Estimated by a model fitted to DFT

[surrogate HSE06] bulk 2H-MoS2, Sn at a site normally held by Mo in the first coordination shell of P occupying one S site: binding energy (positive if they attract) (between neutral defects) = 0.31 eV
[ML-predicted HSE06] quartz-type GeO2, Cl interstitial next to one K atom in place of a host Ge atom (remark: shallow levels aren't counted): -2/-4 level, VBM-referenced = 5.41 eV
[ML-estimated HSE06] h-BN in P63/mmc, V_N vacancy beside In on the B site (remark: shallow levels aren't counted): thermodynamic +1/0 level above the valence band = 2.73 eV
[estimated r2SCAN] SnO2 in P42/mnm, Br_O bound to a nearest-neighbour O vacancy in charge state +3, rutile: activation energy for migration = 2.18 eV